Learned estimates of DFT results for known or invented materials (not simulated directly):

Task: estimate the ML-r2SCAN+rVV10 result for the (121) surface of Hf2ZrO6 [P21/c].
Answer: ionization potential 6.88 eV

Q: What does ML-r2SCAN+rVV10 give for the (11-20) surface of rhombohedral LiAlSnP2 [R3m, rhombohedral]?
A: The ionization potential is 4.77 eV.